These notes report only estimates from a machine-learned model of what the named methods would give, not calculations or measurements. Some random noise has been added.

The ML-predicted HSE06 functional places the association energy (energy released on pairing, with all species neutral) for a complex of the C-on-Zr substitution and one S atom in place of a host O atom at nearest-neighbour separation in zircon, ZrSiO4 at 1.4 eV.
Here the pair dissociation energy (energy needed to split the neutral pair into isolated neutral defects) for the 1NN complex of the Mn interstitial with N substituting for O in quartz-type GeO2 is given by ML-predicted HSE06 as about 3.9 eV.
Estimated pair binding energy (neutral charge states, negative if unbound) for the first-neighbour pair formed by Mn on the Mo sublattice and As on the S sublattice in bulk 2H-MoS2 (ML-predicted HSE06): 0.7 eV.
At the ML-predicted HSE06 level, the binding energy (separated minus paired, all defects neutral) for the nearest-neighbour pair of the Ag_i defect and one C atom in place of a host Te atom in CdTe is 1.41 eV.
The predicted pairing energy (isolated neutral defects minus neutral pair, positive if bound) for a vacant Zn site and the Sb-on-O substitution in adjacent positions in the ZnO (P63mc) lattice, using ML-predicted HSE06, is about 4.1 eV.
For the neutral binding energy (referenced to the two isolated neutral defects, positive if pairing is favoured) of the nearest-neighbour configuration of Pd substituting for Mo and the Zn interstitial in bulk 2H-MoS2, ML-predicted HSE06 yields 1.8 eV.
The ML-predicted HSE06 result for the pair binding strength (energy by which the neutral pair lies below its separate neutral constituents) of substitutional Nb on the Al site and a single W interstitial side by side in α-Al2O3 is 2.79 eV.
If ML-predicted HSE06 is used for an interstitial Ti atom and a single W atom replacing Al side by side in wurtzite AlN, the resulting pair dissociation energy (energy needed to split the neutral pair into isolated neutral defects) is 0.5 eV.
Note on the first-neighbour pair formed by the Mo_i defect and a single Ag interstitial in BeO: neutral-state binding energy with ML-predicted HSE06 is -0.1 eV.
The ML-predicted HSE06 number for the neutral-state binding energy of one Na atom in an interstitial position and the Se_O substitutional defect side by side in crystalline InGaZnO4, with Ga and Zn ordered in rows is 0.1 eV.
Going by ML-predicted HSE06, the pair binding energy (energy of the isolated neutral defects minus that of the neutral pair) for a single B atom replacing Al in the first coordination shell of a single F atom replacing O in rhombohedral LaAlO3 should be about 1.9 eV.
With the ML-predicted HSE06 functional, the binding energy for a defect pair in Hf0.5Zr0.5O2 in hafnia's polar orthorhombic form, with Hf and Zr in alternate (001) planes with interstitial F next to substitutional Fe on the Hf site (remark: all defects neutral) works out to 1.23 eV.
We consider one Co atom in place of a host Hf atom immediately neighbouring the Bi-on-Hf substitution in polar orthorhombic HfO2, for which the ML-predicted HSE06 binding energy (neutral pair relative to its separate neutral parts, positive if bound) is 4.1 eV.
